Estimates, from a fitted model

Columns: ML-estimated fundamental gap [electron-volts]; ML-estimated bulk modulus [gigapascals]; ML-estimated melting point [K]; ML-estimated hardness [GPa]; ML-estimated modulus of rigidity [GPa]
SnAs2 (Pbam) 0.62, 43, 793, 1.9, 26
CdTe<sub>0.19</sub>S<sub>0.81</sub> 1.88, 57, 1503, 1.1, 17
KCa<sub>0.02</sub>Sr<sub>0.98</sub>B<sub>5</sub>O<sub>9</sub> 4.34, 41, 1180, 6.2, 27
Ag3TaS4 2.61, 24, 1109, 1.3, 10
Cu<sub>2</sub>ZnSn<sub>0.2</sub>Ge<sub>0.8</sub>S<sub>4</sub> 1.98, 80, 1287, 3.8, 33
NiC<sub>2</sub>O<sub>2</sub>N<sub>2</sub> 3.43, 38, 868, 4.4, 27
Fe<sub>0.23</sub>Co<sub>0.77</sub>As<sub>2</sub> 0.23, 140, 1315, 9, 100
BaCr9.99Cu0.01O15 2.54, 190, 2184, 20, 100